These calculated values have been blurred a little, so none is exact.

What does approximate r2SCAN give for the dopant energy at the interface relative to that in bulk Si$_{0.75}$Ge$_{0.25}$ of Se in place of Ge or Si at the interface of Si0.75Ge0.25 on Si(001) (1.69×10¹⁴ per cm²) (remark: the alloy is an ordered stand-in)? about 0.00 eV.
We consider a Σ3(111) twin boundary in Ir with C occupying interstitial position 1, for which the approximate r2SCAN grain boundary segregation energy per defect is about -0.58 eV.
The approximate HSE06 number for the E$_{c}$ − ε(-/2-) of Mg on Si's site next to vanadium (V, which isn't a vacancy) on Si's site in 4H-SiC (P63mc) is 0.94 eV.
Here the shift in the Schottky barrier for electrons for B for Si in the film (site 11, with 7 Ti and 2 Si as neighbours) at a contact of amorphous Ti0.50Si0.50 on Si, sample 7 is given by approximate HSE06+SOC as -0.06 eV.
Approximate HSE06+SOC valence band step from the second layer to the first layer for the AlSb$_{0.125}$As$_{0.875}$/GaSb$_{0.1875}$As$_{0.8125}$ heterojunction on a (001) GaAs substrate: -0.66 eV.
For the free energy change per solute atom on segregation from the bulk to grain boundaries of Sb in hcp Co at 600 K, approximate r2SCAN yields -0.3 eV.
What does approximate r2SCAN with HSE06 band edges give for the E$_{F}$ − E$_{v}$ at the interface of TaGe2 on GaP(110) (remark: this method failed a lab check: a barrier's change between two contacts on one III–V crystal; this method failed a lab check: a barrier's change between two nitrides or other such compounds on Si or Ge)? 0.9 eV.
